{"formula": "β-Al1.25In0.25Ga0.5O3–β-AlIn0.25Ga0.75O3 heterointerface, (001) orientation, at the in-plane lattice constant of β-Al1.5In0.5O3", "xc": "an ML model of a dielectric-dependent hybrid + spin-orbit coupling", "remark": "this method failed a lab check", "conduction-band edge of β-AlIn0.25Ga0.75O3 above that of β-Al1.25In0.25Ga0.5O3 [eV]": -0.1}
{"formula": "YScO3–Ba0.5Sr0.5Zr0.25Sn0.75O3 heterointerface, (001) orientation, at the in-plane lattice constant of CaZrO3", "xc": "an ML model of a dielectric-dependent hybrid + spin-orbit coupling", "remark": "this method failed a lab check", "conduction-band edge of Ba0.5Sr0.5Zr0.25Sn0.75O3 above that of YScO3 [eV]": -2.0}
{"formula": "Ba0.5Sr0.5TiO3–SrZr0.25Sn0.75O3 heterointerface, (001) orientation, at the in-plane lattice constant of Ba0.5Pb0.5Hf0.25Ti0.75O3", "xc": "an ML model of a dielectric-dependent hybrid + spin-orbit coupling", "remark": "this method failed a lab check", "conduction-band edge of SrZr0.25Sn0.75O3 above that of Ba0.5Sr0.5TiO3 [eV]": 1.3}
{"formula": "KNbO3–BaSnO3 heterointerface, (001) orientation, at the in-plane lattice constant of NdScO3", "xc": "an ML model of a dielectric-dependent hybrid + spin-orbit coupling", "remark": "this method failed a lab check", "conduction-band edge of BaSnO3 above that of KNbO3 [eV]": 0.1}
{"formula": "Y0.5Bi0.5LuO3/SrHf0.75Sn0.25O3 on LaAlO3(001)", "xc": "an ML model of a dielectric-dependent hybrid + spin-orbit coupling", "remark": "this method failed a lab check", "conduction-band edge of SrHf0.75Sn0.25O3 above that of Y0.5Bi0.5LuO3 [eV]": 0.8}
{"formula": "LaGaO3–Sr0.5Pb0.5SnO3 heterointerface, (001) orientation, at the in-plane lattice constant of BaTiO3", "xc": "an ML model of a dielectric-dependent hybrid + spin-orbit coupling", "remark": "this method failed a lab check", "conduction-band edge of Sr0.5Pb0.5SnO3 above that of LaGaO3 [eV]": -1.6}
{"formula": "Ca0.5Pb0.5HfO3–SrSnO3 heterointerface, (001) orientation, at the in-plane lattice constant of LaAl0.75Sc0.25O3", "xc": "an ML model of a dielectric-dependent hybrid + spin-orbit coupling", "remark": "this method failed a lab check", "conduction-band edge of SrSnO3 above that of Ca0.5Pb0.5HfO3 [eV]": -1.3}
{"formula": "β-Al1.5In0.5O3/β-Al1.25In0.5Ga0.25O3 on β-Al0.75Ga1.25O3(−201)", "xc": "an ML model of a dielectric-dependent hybrid + spin-orbit coupling", "remark": "this method failed a lab check", "conduction-band edge of β-Al1.25In0.5Ga0.25O3 above that of β-Al1.5In0.5O3 [eV]": -0.4}